Machine-learning estimates (not first-principles results)

In0.75Al0.25As/InP heterojunction, coherently strained to (110)-oriented InP
functional: ML-HSE06 + spin-orbit coupling
remark: this method failed a lab check
electron barrier from the first layer into the second: 0.06 eV

tungsten tetrachloride in P-1, no. 2
functional: ML-r2SCAN+U+rVV10 and HSE06
static dielectric constant: 5.95

monoclinic As2Te3 (201)/hexagonal InGaO3 (11-20) heterojunction
functional: ML-r2SCAN+rVV10 with HSE06 band edges
valence offset (film less substrate): 1.80 eV

amorphous Bi14Mg27S21Se38
functional: ML-r2SCAN+rVV10
remark: a learned potential made the glass
formation energy: -0.82 eV/atom

amorphous SiO2/HfO2 gate stack with 3.6×10¹⁴ cations/cm² in its VO_x dipole layer
functional: ML-DFT-r2SCAN
remark: a learned potential made the glass; this method failed a lab check; the HfO2 is largely crystalline
threshold shift: -0.233 V

Li4Ta3NbO12 in R3, no. 146, lithium-site magnesium (Mg_Li)
functional: ML-DFT-HSE06
remark: further charges may be stable
transition level above valence band (+1/0): 4.49 eV

Nd3HgHf3SbO14 in P3121
functional: ML-DFT-HSE06
remark: 4f levels left out
predicted band gap: 4.01 eV

CrP2 on c-BN(110)
functional: ML-r2SCAN with HSE06 band edges
remark: this method failed a lab check
electron barrier: 3.06 eV

amorphous W38B28Ba26Nb8 oxide
functional: ML-r2SCAN+rVV10
remark: a learned potential made the glass
Young's modulus: 35.4 GPa

rock-salt LiI (100)/fluorite CaF2 (110) heterojunction, coincidence cell 2
functional: ML-r2SCAN+rVV10 with HSE06 band edges
valence offset (film less substrate): 4.46 eV

Ni3La on amorphous HfO2
functional: ML-DFT-r2SCAN
remark: a learned potential made the glass
unrelaxed work of separation: 2.49 J/m²

crystalline VC on amorphous HfO2 with 7 O/nm² between them
functional: ML-DFT-r2SCAN
remark: a learned potential made the glass
unrelaxed work of separation: 3.32 J/m²

(1 3 1)-oriented CuGaHfSe3 surface in Cmcm, no. 63, from the bulk band edges
functional: ML-DFT-HSE06
ionization potential: 5.21 eV

Co (10-10)/1L GaS contact
functional: ML-r2SCAN+rVV10 with HSE06 band edges
remark: this method failed a lab check
electron barrier: 0.66 eV

LiGe2NiO6 in P1, no. 1
functional: ML-r2SCAN+U
hole mass: 3.9 m_e

ScInAg2Pd2O8 in Imma, no. 74
functional: ML-DFT-r2SCAN
electronic permittivity: 8.5